{"formula": "trigonal GeO2(10-10) covered by CuAu3(100)", "xc": "ML-r2SCAN+rVV10", "remark": "this method failed a lab check", "work of separation W_sep [J m-2]": 2.04}
{"formula": "Y2SiO5(10-1) covered by NaH(100)", "xc": "ML-r2SCAN+rVV10", "remark": "this method failed a lab check", "work of separation W_sep [J m-2]": 0.72}
{"formula": "BeSiN2(100) covered by BaAu2O4(110)", "xc": "ML-r2SCAN+rVV10", "remark": "this method failed a lab check", "work of separation W_sep [J m-2]": 2.68}
{"formula": "TbAs(100) covered by YN(100)", "xc": "ML-r2SCAN+rVV10", "remark": "this method failed a lab check", "work of separation W_sep [J m-2]": 0.89}
{"formula": "Cr2O3(10-11) covered by Co2B(110)", "xc": "ML-r2SCAN+rVV10", "remark": "this method failed a lab check", "work of separation W_sep [J m-2]": 2.57}
{"formula": "TiN(100) covered by RbLuO2(10-14)", "xc": "ML-r2SCAN+rVV10", "remark": "this method failed a lab check", "work of separation W_sep [J m-2]": 0.91}
{"formula": "Te(10-10) covered by LiF(100)", "xc": "ML-r2SCAN+rVV10", "remark": "this method failed a lab check", "work of separation W_sep [J m-2]": 0.23}
{"formula": "CoSi(111) covered by FePt(101)", "xc": "ML-r2SCAN+rVV10", "remark": "this method failed a lab check", "work of separation W_sep [J m-2]": 3.98}
{"formula": "HfIr3(110) covered by TaAs2(20-1)", "xc": "ML-r2SCAN+rVV10", "remark": "this method failed a lab check", "work of separation W_sep [J m-2]": 3.80}
{"formula": "ScPO4(110) covered by SnO(001)", "xc": "ML-r2SCAN+rVV10", "remark": "this method failed a lab check", "work of separation W_sep [J m-2]": 0.31}
{"formula": "Pnnm CaCl2(110) on C2/c GdNbO4(010)", "xc": "ML-r2SCAN+rVV10", "remark": "this method failed a lab check", "work of separation W_sep [J m-2]": 0.60}
{"formula": "YB2(11-20) covered by WO3(001), coincidence cell 3", "xc": "ML-r2SCAN+rVV10", "remark": "this method failed a lab check", "work of separation W_sep [J m-2]": 2.46}
{"formula": "Fm-3m Co2MnSi(110) on Fm-3m Al(110)", "xc": "ML-r2SCAN+rVV10", "remark": "this method failed a lab check", "work of separation W_sep [J m-2]": 3.37}
{"formula": "InS(010) covered by InTe(100)", "xc": "ML-r2SCAN+rVV10", "remark": "this method failed a lab check", "work of separation W_sep [J m-2]": 0.66}
{"formula": "DyCl3(001) covered by BaMg2P2(0001)", "xc": "ML-r2SCAN+rVV10", "remark": "this method failed a lab check", "work of separation W_sep [J m-2]": 0.23}
{"formula": "Cm AlGa3N4(010) [wurtzite (11-20)] on I41/amd HfSiO4(101)", "xc": "ML-r2SCAN+rVV10", "remark": "this method failed a lab check", "work of separation W_sep [J m-2]": 1.50}